Calculated results with some random noise added

## AlN, substitutional Ga impurity at the Al site next to a substitutional Be impurity at the Al site (Ga_Al–Be_Al)
approximate HSE06 hybrid DFT results
(0/-1) level relative to the valence band maximum: 0.93 eV

## α-quartz SiO2 (space group P3221), N on O's site next to interstitial Li
approximate HSE06 hybrid DFT results
remark: the host may rearrange around N_O–Li_i(-2); some electrons of N_O–Li_i(-2) may be the host's own
(0/-2) level relative to the valence band maximum: 8.26 eV

## monoclinic HfO2 (space group P21/c), Si on Hf's site next to Si on Hf's site
approximate HSE06 hybrid DFT results
(0/-2) level relative to the valence band maximum: 5.2 eV

## monoclinic ZrO2 (space group P21/c, no. 14), substitutional Ga impurity at the Zr site next to a substitutional Ca impurity at the Zr site (Ga_Zr–Ca_Zr)
approximate HSE06 hybrid DFT results
remark: the host may rearrange around Ca_Zr–Ga_Zr(+1); a lower state of Ca_Zr–Ga_Zr(+1) may be missing; the host may rearrange around Ca_Zr–Ga_Zr(0)
(+1/0) level relative to the valence band maximum: 0.3 eV

## α-Al2O3 (space group R-3c), Cl on O's site next to Zr on Al's site
approximate HSE06 hybrid DFT results
(+2/+1) level relative to the valence band maximum: 5.58 eV

## wurtzite GaN (space group P63mc), C on Ga's site next to C on Ga's site
approximate HSE06 hybrid DFT results
(+2/+1) level relative to the valence band maximum: 2.52 eV

## rutile TiO2 (space group P42/mnm, no. 136), interstitial H atom next to a vacancy on the O sublattice (H_i–V_O)
approximate HSE06 hybrid DFT results
remark: sensitive to the host's soft mode; v_O–H_i(+3) may not be converged; the atom fills the vacancy
(+3/+1) level relative to the valence band maximum: 2.89 eV

## CaF2 (space group Fm-3m, no. 225), vacancy on the Ca sublattice next to a substitutional Y impurity at the Ca site (V_Ca–Y_Ca)
approximate HSE06 hybrid DFT results
remark: the host may rearrange around Y_Ca–v_Ca(+1)
(+1/0) level relative to the valence band maximum: 1.24 eV

## α-quartz GeO2, substitutional Si impurity at the Ge site next to a substitutional N impurity at the O site (Si_Ge–N_O)
approximate HSE06 hybrid DFT results
(0/-1) level relative to the valence band maximum: 3.75 eV

## c-BN, vacancy on the N sublattice next to a substitutional Si impurity at the B site (V_N–Si_B)
approximate HSE06 hybrid DFT results
(-1/-2) level relative to the valence band maximum: 4.65 eV

## InP, substitutional Zn impurity at the In site next to a substitutional Cd impurity at the In site (Zn_In–Cd_In)
approximate HSE06 hybrid DFT results
remark: the host may rearrange around Cd_In–Zn_In(0); Cd_In–Zn_In(-1) may not be converged
(0/-1) level relative to the valence band maximum: -0.13 eV

## bixbyite Sc2O3, substitutional Si impurity at the Sc site next to a substitutional Si impurity at the Sc site (Si_Sc–Si_Sc)
approximate HSE06 hybrid DFT results
remark: some electrons of Si_Sc–Si_Sc(-4) may be the host's own
(-2/-4) level relative to the valence band maximum: 5.84 eV

## hexagonal La2O3 (space group P-3m1), N on O's site next to Y on La's site
approximate HSE06 hybrid DFT results
remark: the host may rearrange around N_O–Y_La(+2)
(+2/0) level relative to the valence band maximum: 2.28 eV

## 4H-SiC (space group P63mc), As on Si's site next to Cl on C's site
approximate HSE06 hybrid DFT results
(+1/0) level relative to the valence band maximum: 2.81 eV